Surrogate-model predictions

## sulvanite-type Cu3VSe4 (100)/rhombohedral LaAlO3 (01-12) interface
ML-predicted r2SCAN+rVV10 results
work of separation: 1.04 J m⁻²

## tetragonal CuMnAs (100)/rhombohedral BiI3 (0001) interface
ML-predicted r2SCAN+rVV10 results
remark: this method failed a lab check: work of separation
work of separation: 0.75 J m⁻²

## Pm-3m YPt3(110) on Pnma SrNbO3(100)
ML-predicted r2SCAN+rVV10 results
work of separation: 3.91 J m⁻²

## tetragonal Cs2HgO2 (001)/kesterite Cu2ZnGeTe4 (001) interface
ML-predicted r2SCAN+rVV10 results
work of separation: 0.45 J m⁻²

## Pm-3m NdZn(110) on Pm-3m BaZrO3(110)
ML-predicted r2SCAN+rVV10 results
remark: this method failed a lab check: work of separation
work of separation: 1.39 J m⁻²

## Fm-3m Pt(111) on P-3m1 La2O2S(0001)
ML-predicted r2SCAN+rVV10 results
remark: this method failed a lab check: work of separation
work of separation: 1.37 J m⁻²

## cubic AcH2 (111)/hexagonal Zr5Si3 (0001) interface
ML-predicted r2SCAN+rVV10 results
work of separation: 1.9 J m⁻²

## bcc W (110)/cubic ErNiSb (110) interface
ML-predicted r2SCAN+rVV10 results
remark: this method failed a lab check: work of separation
work of separation: 3.57 J m⁻²

## orthorhombic ScGe (001)/orthorhombic CrB (010) interface
ML-predicted r2SCAN+rVV10 results
work of separation: 3.7 J m⁻²

## R-3m Sb(0001) on Fm-3m Co2MnSn(111)
ML-predicted r2SCAN+rVV10 results
work of separation: 2.25 J m⁻²

## β-Mn-type Mo3Al2C (100)/tetragonal HgCdTe2 (100) [zincblende (110)] interface
ML-predicted r2SCAN+rVV10 results
remark: this method failed a lab check: work of separation
work of separation: 1.81 J m⁻²

## tetragonal Nb4O5 (101)/rhombohedral NaScO2 (10-14) interface
ML-predicted r2SCAN+rVV10 results
remark: this method failed a lab check: work of separation
work of separation: 1.16 J m⁻²